Estimates, from a fitted model

For each compound: ML-estimated band gap [eV]; ML-estimated Debye temperature [kelvins]; ML-estimated optical dielectric constant
Cd4OTe3 = 1.01, 158, 7.8
AuCuS3 = 1.04, 230, 10.6
Na2Hg3Te4 = 1.19, 120, 9.3
ErFe0.75Co0.25O3 = 1.79, 457, 5.0
EuCu2GeO4 = 2.13, 320, 4.61
Li1.9SbAg0.1 = 0.72, 278, 10.4
Ga32Ti6S21 = 1.08, 314, 11.4
Si2Se3 = 2.47, 180, 6.2
Sn0.9V0.1S2 = 1.72, 230, 7.4
NaYSiSe4 (P21) = 2.72, 213, 5.5
Bi0.06Ga1.94O3 = 4.76, 537, 3.71
NaScAs0.2P1.8O7 = 5.71, 536, 2.72
Ba2ZnO2Br2 = 3.81, 222, 3.67
Al3Sb5As2 = 0.65, 240, 16.9
Ba4Na3Zn14P13 = 0.95, 307, 9.9
Sn0.8Sb0.2O2 = 3.81, 525, 4.01